Task: estimate the ML-r2SCAN with HSE06 band edges result for a N interstitial in As3N5 (space group #15) (remark: further charges may be stable).
Answer: ε(0/+1) − E_v 1.34 eV

Task: estimate the ML-hybrid DFT (HSE06) result for P replacing Ge in GeSe2 (germanium diselenide) (space group #122) (remark: further charges may be stable).
Answer: ε(0/+1) − E_v 1.58 eV

Task: estimate the ML-hybrid DFT (HSE06) result for Ta on Zn's site in Zn2Si2SbAs3 (space group C2) (remark: further charges may be stable).
Answer: ε(0/+1) − E_v 0.75 eV

Q: What does ML-r2SCAN+rVV10 with HSE06 band edges give for In replacing Zn in BeZn3Te4 (space group #121) (remark: further charges may be stable)?
A: The ε(0/+1) − E_v is 1.96 eV.

Task: estimate the ML-r2SCAN+rVV10 with HSE06 band edges result for Sc on Cd's site in Cd3Se2S (space group Cc) (remark: further charges may be stable).
Answer: ε(0/+1) − E_v 1.69 eV

Task: estimate the ML-hybrid DFT (HSE06) result for Zr replacing Sc in Al3ScN4 (space group #8) (remark: further charges may be stable).
Answer: ε(0/+1) − E_v 4.34 eV

Q: What does ML-DD-RSH-CAM give for Si replacing Al in GaAlCu2S4 (space group #82) (remark: further charges may be stable)?
A: The ε(0/+1) − E_v is 2.94 eV.

Q: What does ML-DD-RSH-CAM give for O vacancy in Sr2TiO4 (space group P21/c) (remark: further charges may be stable)?
A: The ε(0/+1) − E_v is 5.19 eV.

Task: estimate the ML-hybrid DFT (HSE06) result for the H interstitial in K3YbS3O12 (space group #9) (remark: further charges may be stable).
Answer: ε(0/+1) − E_v 3.22 eV

Task: estimate the ML-hybrid DFT (HSE06) result for Te on K's site in KLiCu2Te2 (space group C2/m) (remark: further charges may be stable).
Answer: ε(0/+1) − E_v 0.28 eV

Task: estimate the ML-DD-RSH-CAM result for N on O's site in BaWO4 (space group P21/c) (remark: further charges may be stable).
Answer: ε(0/+1) − E_v 3.01 eV

Q: What does ML-hybrid DFT (HSE06) give for F replacing O in BaMo4O16N2 (space group #121) (remark: further charges may be stable)?
A: The ε(0/+1) − E_v is 1.24 eV.